Rb3Sb (rubidium antimonide) [P6_3/mmc, No. 194], barium atom occupying a rubidium lattice site (Ba_{Rb}) by ML-HSE06 hybrid DFT (remark: further charges may be stable) => E(0/+1) - E_VBM 0.60 eV
iron tetraboride contact on AlGaAs2(110) by ML-r2SCAN meta-GGA => energy per unit interface area 1.78 J/m2
R-3c Al6Ge5(10-11) on R-3 BaSnF6(11-20) by ML-r2SCAN+rVV10 with HSE06 band edges => hole barrier from Al6Ge5 into BaSnF6 6.73 eV
Cu alloyed with Y (T = 750 K) by ML-r2SCAN meta-GGA => grain-boundary segregation free energy ΔG_seg -1.42 eV
Pt2Ni3Te [P4/nmm, No. 129] by ML-r2SCAN meta-GGA => predicted energy gap 0.00 eV
yttrium dicarbide contact on F-terminated diamond(001) by ML-r2SCAN with HSE06 band edges (remark: this method failed a lab check) => barrier height ΦBn 0.67 eV
RhZrSr [P4/nmm, No. 129], (001)-oriented surface by ML-r2SCAN meta-GGA => γ_surf 0.34 J/m2
interface of InGaAs (18.75% In) with InAlAs (6.25% In), (001) orientation, at the in-plane lattice constant of InP by ML-HSE06 + SOC (remark: this method failed a lab check) => electron barrier from In0.1875Ga0.8125As into In0.0625Al0.9375As 0.57 eV
InCd2AsSe2 [Imm2, No. 44] by ML-G0W0 with spin-orbit coupling => predicted energy gap 0.96 eV
amorphous Ti54Si46 oxynitride with 7% N by an ML model of a learned potential => density 3.16 g cm⁻³
AlP0.75Sb0.25/Hg0.3125Cd0.0625Mg0.625S on InP(001) by ML-HSE06 + SOC (remark: this method failed a lab check) => hole barrier from AlP0.75Sb0.25 into Hg0.3125Cd0.0625Mg0.625S 1.37 eV
amorphous aluminum germanium titanium oxide (Ge/(Al+Ge+Ti) = 0.35, Ti/(Al+Ge+Ti) = 0.13) by ML-HSE06 hybrid DFT (remark: a learned potential made the glass) => predicted Eg (with band tails) 4.63 eV